| formula | symmetry | method | remark | result |
|---|---|---|---|---|
| two-layer GeSb2O3Br2 slab | - | ML-r²SCAN+rVV10 | this method failed a lab check | work of separation 0.261 J/m² |
| LiTl2In3F12 | R-3m, rhombohedral | ML-r²SCAN+U, with HSE06's ε∞ | - | static dielectric constant 12.6 |